Values estimated by a neural network for possibly hypothetical materials (not calculations)

ML-r2SCAN and r2SCAN+rVV10 run on magnesium aluminum sulfide (MgAl4S7) (F-43m) finished: electronic permittivity = 4.90
ML-DFT (r2SCAN) run on CaHf8TiGePd4 (Imma) finished: plasma frequency = 2.25 eV
ML-DFT (r2SCAN) run on Mo3GeSi5 (P-4m2) finished: bulk modulus = 210 GPa
ML-r2SCAN+rVV10 run on Li-Cu-Sn-Au compound Li8Cu8Sn14Au7 (Cm) finished: shear modulus = 31.2 GPa